Crystal & Symmetry & Functional & Lowest plasma frequency ωp [eV] \\
\hline
Zr10ScPd18Pt6 & P4_2/mnm & ML-r²SCAN & 2.33 \\
Ca4InAg3 & Pmm2 & ML-r²SCAN & 2.95 \\
Zr3RuSr4 & P4/mmm & ML-r²SCAN & 1.45 \\
Mg6NiRh5 & P-42c & ML-r²SCAN & 5.74 \\
Y3AuZn & Cmcm & ML-r²SCAN & 1.71 \\
BaAu4SnSi2 & P4/mmm & ML-r2SCAN+rVV10 & 3.95 \\
Rh8AlBi2 & C2/m & ML-r²SCAN & 2.35 \\
Zr5MgNi6 & Immm & ML-r²SCAN & 2.86 \\
Sc2FeSi & P2_1/m & ML-r²SCAN & 1.19 \\
Ta5WCrC5 & Cmmm & ML-r²SCAN & 2.66 \\
LaPdSb2 & P4/nmm & ML-r²SCAN & 2.19 \\
Ta5Ti6Mo & Cmmm & ML-r²SCAN & 3.61 \\
TaYB2 & R-3m & ML-r²SCAN & 2.94 \\
Zr4Mn3Ir & Pmmm & ML-r²SCAN & 3.40 \\
SnRh5Ga4 & P4/mmm & ML-r²SCAN & 4.11 \\
MnFePd3 & C2/m & ML-r²SCAN & 2.68 \\